# Approximate values from a learned model for possibly hypothetical materials (not calculations)

[ML-r2SCAN] amorphous La71Si29 oxynitride with 27% N (remark: a learned potential made the glass): ΔE_form = -2.85 eV/atom
[ML-r2SCAN] tetragonal HgCaSr2 (space group P4_2/n): ρ(300 K) = 57 μΩ·cm
[ML-r2SCAN] rhombohedral LaGe3Bi7Se4S (space group R-3): formation energy from the elements = -0.42 eV/atom
[ML-HSE06] triclinic Pd3Li2O4 (space group P1): high-frequency relative permittivity = 7.24
[ML-r2SCAN+U+rVV10] rhombohedral Ag3FeCdK4Br11 (space group R-3m): hole effective mass = 1.98 m_e
[ML-RPBE] orthorhombic Ni3Ca5 (space group Cmmm), (111)-oriented surface: γ_surf = 0.47 J/m²
[ML-HSE06 + SOC] Al0.9375Ga0.0625Sb/Al0.4375Ga0.5625As0.5Sb0.5 heterojunction on Al0.5Ga0.5As0.25Sb0.75(001) (remark: this method failed a lab check): valence band offset Ev(Al0.9375Ga0.0625Sb) − Ev(Al0.4375Ga0.5625As0.5Sb0.5) = 0.07 eV
[ML-r2SCAN+U] triclinic FeCu2AsO6 (space group P1), T/K = 300: kL (no isotope scattering) = 6.5 W/mK
[ML-r2SCAN] tetragonal CuTiUSb3 (space group P4/mmm): Drude plasma frequency = 3.06 eV
[ML-r2SCAN+rVV10] stack of two Ta2NiTe6 monolayers (remark: this method failed a lab check): work of separation = 0.350 J/m²
[an ML model of a dielectric-dependent hybrid + SOC] SrHf0.5Ti0.5O3/KTa0.25Sb0.75O3 on KTa0.5Sb0.5O3(001) (remark: this method failed a lab check): conduction band offset Ec(KTa0.25Sb0.75O3) − Ec(SrHf0.5Ti0.5O3) = -2.19 eV
[ML-r2SCAN with HSE06's shift] a-Si0.37Y0.32Al0.31O1.69 (remark: a learned potential made the glass; this method failed a lab check): estimated Tauc bandgap Eg = 6.29 eV
[ML-r2SCAN] rhombohedral TlLiO2 (space group R-3m): high-frequency dielectric constant ε∞ (r2SCAN) = 5.37
[ML-r2SCAN] perovskite GeMnO3, (301)-oriented surface: γ_surf = 0.99 J/m²
[ML-r2SCAN, from the Fermi surface] SrZn2Si2 (space group I4/mmm): average Drude plasma frequency = 4.13 eV
[ML-r2SCAN+U] cubic Co3MgO4 (space group Pm-3n), (110)-oriented surface, from the bulk band edges: ionization potential (IP) = 4.90 eV
[an ML model of the study of adsorption in HSE06 (starting from r2SCAN's structures)] cubic Cr2Tl2O7 (space group Fd-3m), (111)-oriented surface: E_ads of OH (HSE06) = 1.38 eV
[ML-r2SCAN+rVV10] Cr(110)–VSi2(0001) interface (remark: this method failed a lab check): work of separation = 4.35 J/m²
[ML-r2SCAN] monoclinic CuLuCaSeS2 (space group P2_1/m), (113)-oriented surface: ionization potential (IP) = 4.53 eV
[ML-PBE0] tetragonal Nb4Ga4Sr7CaS24 (space group P-4): high-frequency relative permittivity = 5.21
[ML-r2SCAN+rVV10 with HSE06 band edges] bcc Nb(110)/wurtz-stannite Cu2HgSiSe4(010) (remark: this method failed a lab check): n-type Schottky barrier = 0.28 eV
[ML-r2SCAN+rVV10] monoclinic PbZn3Cs2Cl4F20 (space group P2_1/c): conduction-band effective mass = 11.1 m_e
[ML-r2SCAN with HSE06 band edges] BaSn(PO4)2 (space group C2/m), Fe on Sn's site (remark: further charges may be stable): (0/1-) CTL above the VBM = 2.07 eV
[ML-r2SCAN+U+rVV10] tetragonal HgBF5 (space group P4/m): G = 13.0 GPa